# Values estimated by a neural network for materials that may not exist (not calculations)

ML-r²SCAN+rVV10 run on TiSbSe4 (C2/m, no. 12) finished: optical absorption per unit volume of a small spherical particle in water between 400 and 700 nm = 12 μm²/μm³
ML-r²SCAN+U and HSE06 run on Li3O5Al (Pbam, no. 55) finished: highest LO frequency of the IR-active modes = 1047 cm-1
ML-r²SCAN+rVV10 and HSE06 run on NpH3TlFeO5 (P-1, no. 2) finished: total integrated IR intensity = 11080 km/mol
ML-r²SCAN+rVV10 shifted to the HSE06 gap run on CsLi2SbBr6 (R-3, no. 148) finished: index of refraction at 589 nm = 2.1
ML-r²SCAN + spin-orbit coupling run on Ba3Er2P4O16 (P21/c, no. 14) finished: spin splitting of the valence band = 0.0 meV
ML-DFT (r2SCAN) run on Cs3B12H12F (R-3m, no. 166) finished: ab-plane hole mass = 5 mₑ
ML-DFT (r2SCAN) run on Y8Nb8GaGe7 (Pma2) finished: calculated density = 6.7 g/cm3
ML-hybrid DFT (HSE06) run on RbK3H4Br4 (P21, no. 4) finished: predicted SOC-corrected minimum direct gap = 5.9 eV
ML-hybrid DFT (HSE06) run on MnRhAsO6 (P-31c) finished: largest atom-resolved magnetic moment = 3.7 Bohr magnetons
ML-hybrid DFT (HSE06) run on Mn2NiLiF8 (Cmmm, no. 65) finished: predicted minimum direct energy gap = 1.2 eV
ML-DFT (r2SCAN) run on Mn6Ge2B (P-62m, no. 189) finished: resistivity–mean free path product along the best axis = 10 ×10⁻¹⁶ Ω m²
ML-r²SCAN with HSE06 band edges run on NbLiO3 (R3c, no. 161), point defect H_i (remark: further charges may be stable) finished: donor level (0/+1) below E_c = 0.7 eV
ML-hybrid DFT (HSE06) run on SiTe3 (R3, no. 146) finished: birefringence δ = 0.48
ML-r²SCAN+rVV10 run on Na3K3Se4SO (P3m1, no. 156) finished: predicted minimum direct energy gap = 1.2 eV
ML-DFT (r2SCAN) run on Ca2IrPtV4 (Amm2) finished: Poisson's ratio = 0.29
ML-DFT (r2SCAN) run on Ag2Co9AlSc3 (P4mm, no. 99) finished: d ln μ/d ln V of the magnetic moment μ = 0.8
ML-DFT (r2SCAN) run on HfZr3AlIn18 (Pmma) finished: reflectance at 550 nm = 67 %
ML-DFT (r2SCAN) run on Sc3ZnGe2Pt2Au (Cmmm, no. 65) finished: resistivity–mean free path product along the best axis = 13 ×10⁻¹⁶ Ω m²
ML-DFT (r2SCAN) run on MgNaIO6 (P312, no. 149) finished: absolute infrared intensity of the most intense band = 1493 km/mol
ML-DFT (r2SCAN) run on CaPtGe5 (P4/mmm) finished: maximum plasma frequency = 5.2 eV
ML-r²SCAN+rVV10 run on Ba2Rh2Al (R-3m) finished: imaginary dielectric function ε_2 (interband only) at 3 eV = 9
ML-r²SCAN+U run on Sr3Mg2MnC6O18 (P-1, no. 2) finished: minimum lattice contribution to the thermal conductivity = 1.4 W/mK
ML-DFT (r2SCAN) run on TiB (Pmmn, no. 59) finished: lowest principal unscreened plasma frequency = 2.8 eV
ML-DFT (r2SCAN) run on Sn5Pd2Mg4 (I41/amd, no. 141) finished: ⟨ε_2^inter⟩ (800–2500 nm) = 60
ML-DFT (r2SCAN) run on AlGaRh (I4mm, no. 107) finished: fraction of incident sunlight absorbed by an opaque specimen = 53 %
ML-DFT (r2SCAN) run on Pd8SnNi4Co3 (Cm, no. 8) finished: spin polarization P of the electric current = 66 %
ML-r²SCAN+rVV10 run on CuTl2RbCl6 (P1, no. 1) finished: saturation magnetic polarisation J_s = 0.01 T
ML-DFT (r2SCAN) run on Ti2Co2In (P4/mbm) finished: imaginary dielectric function ε_2 (interband only) at 2 eV = 28
ML-DFT (r2SCAN) run on NiMg3Ba (Pm-3m, no. 221) finished: compressional wave velocity = 4.4 km s⁻¹
ML-r²SCAN+rVV10 run on Co3In3Tl2S10 (P21, no. 4) finished: shear sound velocity = 1.8 km s⁻¹
ML-DFT (r2SCAN) run on HgCo2 (P-3m1, no. 164) finished: worst-axis resistivity scaling figure of merit ρ_0 × λ = 18 ×10⁻¹⁶ Ω m²
ML-DFT (r2SCAN) run on Zn3NiLa3 (Imm2, no. 44) finished: bare conduction-electron plasma energy E_p = 2.8 eV